| crystal | symmetry | case | functional | valence band maximum below the vacuum level [eV] |
|---|---|---|---|---|
| SnAl₂O₄F₂ | Pnma, no. 62 | (010) facet, from the bulk band edges | ML-HSE | 10.34 |
| ZnCeKSe₃ | Cmcm, no. 63 | (100) facet, from the bulk band edges | ML-r2SCAN+rVV10 | 4.07 |